To the reader: each result here is what a machine-learned model estimates the named functional would give, not a calculation or measurement. Some random noise has been added.

Here the interface segregation energy (referenced to the dopant inside the semiconductor, negative if the best interface site attracts it) for Zn substituting for Si at the interface of Si (001) with an overlayer of ZrCr2 (relaxed from COD 1524738) (remark: an idealized interface) is given by ML-predicted r2SCAN as -2.3 eV.
Property: segregation energy (energy change on moving the dopant from inside the semiconductor to its most stable interface site); system: one Be atom in place of a host Si atom at an interface site in the PtTe2/Si (110) stack (remark: an idealized interface); ML-predicted r2SCAN value: -2.03 eV.
For the Ga (010)/WSi2 (101) (molybdenum disilicide structure) interface with 6.2e14 F atoms per square centimetre (remark: not checked against measurements), the relaxed separation work (lower of the values for leaving the impurity on the film or on the substrate) at the ML-predicted r2SCAN level of theory is 1.2 J m-2.
The value we adopt for the ML-predicted r2SCAN work of adhesion (energy per area to part the interface into relaxed surfaces, leaving the impurity where the energy is lower) of RuAl (110) on ZrO2 (111) (baddeleyite structure) with N at a coverage of 0.62 ML between them (remark: not checked against measurements) is 0.5 J m-2.
When the Ag/Ge (111) interface with interstitial C (remark: an idealized interface) is treated with ML-predicted r2SCAN, the segregation energy (final minus initial energy as the dopant leaves the semiconductor interior for the best interface site) is -1.1 eV.
Applied to the defect in Ge made by adding an interstitial Ta atom to a complex of one vacancy and one Zn on adjoining lattice sites, ML-predicted HSE06 gives the trap binding energy (last interstitial only, all species neutral, positive if trapped) as 3.4 eV.
ML-predicted r2SCAN segregation energy (final minus initial energy as the dopant leaves the semiconductor interior for the best interface site) for a single Ga atom replacing Si at the interface between Pd (fcc) and Si (110) (remark: an idealized interface): about -0.5 eV.
Estimated capture energy (drop in energy on adding one neutral interstitial to the neutral cluster) for a single Co interstitial held at a vacancy whose nearest neighbours include three Mg in diamond cubic Si (Fd-3m) (ML-predicted HSE06): about 2.5 eV.
Estimated interfacial work of separation (both surfaces relaxed, impurity retained by the one that binds it more strongly) for the interface between Ga (010) and ZrC (001) (rock salt structure) containing P at 8.0 atoms per nm² (remark: this method has passed no lab check, and failed one on pairs that react) (ML-predicted r²SCAN+rVV10): 0.9 J m-2.
With the ML-predicted r²SCAN+rVV10 functional, the work of separation for a film of Pd (001) on YOF (0001) (rhombohedral oxyfluoride structure) with a sheet density of 4.0e14 Al atoms per cm² at the interface (remark: this method failed a lab check: a work of adhesion's change between two substrates) works out to about 0.52 J m-2.
Result for the Nb_i-H_Si complex in silicon, ML-predicted HSE06 level, binding energy (positive = bound) for neutral pair from neutral constituents: 2.82 eV.
